Estimated by a model fitted to DFT

4H-SiC, complex of titanium replacing a silicon atom and a Mn_i interstitial; surrogate HSE06 (remark: shallow levels aren't counted); position of the +1/0 level above the VBM 1.96 eV